La$_2$Sn$_4$O$_{11}$ in P2$_1$, monoclinic by ML-HSE06, on the structure from r²SCAN -> high-frequency dielectric constant (HSE06) 3.9
ReSi$_2$O$_6$ in P$\bar{3}$1m, trigonal by ML-r²SCAN and HSE06 -> optical dielectric constant 4.5
DyBi$_2$O$_4$Cl in P4/mmm, tetragonal by ML-r²SCAN -> optical dielectric constant 5.1
Sc$_3$Al$_3$Zn$_3$Se$_4$S$_8$ in P1, triclinic by ML-HSE -> optical dielectric constant 5.5
ordered Ba$_{0.6}$Sr$_{0.4}$F$_2$ in Fm$\bar{3}$m, cubic by ML-HSE -> optical dielectric constant 2.2
Ba2NdMoO6 in P-1 by ML-r²SCAN+U and HSE06 -> optical dielectric constant 4.7
BaBAgTeSe$_2$ in P$\bar{3}$1c, trigonal by ML-r²SCAN and r²SCAN+rVV10 -> optical dielectric constant 6.1
Mn6Zn3FeS10 in C2/c by ML-r²SCAN -> ε$_{elec}$ from r2SCAN 6.3
PbSbF$_7$ in P2$_1$/c, monoclinic by ML-HSE -> optical dielectric constant 2.5
La$_2$Ti$_2$S$_7$ in Cmc2$_1$, orthorhombic by ML-HSE -> optical dielectric constant 9
RuOCl$_2$ in Immm, orthorhombic by ML-r²SCAN -> optical dielectric constant 16
Bi2HgSe2S2 in Immm by ML-r²SCAN -> optical dielectric constant 14
ordered Sc$_2$Se$_{0.5}$S$_{2.5}$ in Cm, monoclinic by ML-r²SCAN -> ε$_{elec}$ from r2SCAN 7.4
NaTaS$_2$ in P$\bar{6}$m2, hexagonal by ML-HSE -> optical dielectric constant 10
Tl$_2$TiF$_6$ in P6$_3$mc, hexagonal by ML-r²SCAN -> optical dielectric constant 3.0
Ba$_7$SrTiSn$_7$O$_{24}$ in P$\bar{1}$, triclinic by ML-r²SCAN -> optical dielectric constant 4.3
LiGaCl$_4$ in P2$_1$/c, monoclinic by ML-HSE -> optical dielectric constant 2.7
SrSb$_2$S$_4$ in P1, triclinic by ML-HSE -> optical dielectric constant 6.9
La2MoO6 in P2/c by ML-HSE -> optical dielectric constant 4.4
Mg$_2$Zn$_2$Hg$_2$Te$_5$Se in P2$_1$2$_1$2$_1$, orthorhombic by ML-r²SCAN -> ε$_{elec}$ from r2SCAN 7.7
RbF in Fm$\bar{3}$m, cubic by ML-HSE -> optical dielectric constant 2.0
Sr$_4$CrTaO$_8$ in Cmmm, orthorhombic by ML-r²SCAN+U and HSE06 -> optical dielectric constant 3.9
Ba$_2$AlCr$_2$F$_{11}$ in P4/nnc, tetragonal by ML-HSE -> optical dielectric constant 2.3
ordered Al$_{0.25}$In$_{0.5}$Ga$_{0.25}$Se in Pm, monoclinic by ML-r²SCAN and r²SCAN+rVV10 -> optical dielectric constant 9
TlHgPS4 in P21/m by ML-r²SCAN -> ε$_{elec}$ from r2SCAN 6.2
Sr3LaTa3O12 in R3 by ML-r²SCAN -> optical dielectric constant 4.3
PdTa$_2$O$_6$ in Cmmm, orthorhombic by ML-r²SCAN0 -> optical dielectric constant 5.0
SnP$_2$O$_6$F$_2$ in P$\bar{3}$, trigonal by ML-HSE -> optical dielectric constant 2.4
PbMg$_3$(TeO$_3$)$_4$ in R32, rhombohedral by ML-HSE -> optical dielectric constant 3.9
SbScSe3 in R3m by ML-r²SCAN and r²SCAN+rVV10 -> optical dielectric constant 12
Bi$_4$Sb$_2$S$_9$ in C2/c, monoclinic by ML-HSE -> optical dielectric constant 9
Mn$_3$Ti$_3$Sn$_2$O$_{16}$ in Cm, monoclinic by ML-HSE -> optical dielectric constant 5.2